ML estimates for known or invented materials:

formula; space group; case; functional; close anti-site pair energy [eV]
Ca2CdO3; #70; one oxygen and one calcium atom with their lattice sites swapped, charge: 0; ML-r2SCAN meta-GGA; 9.52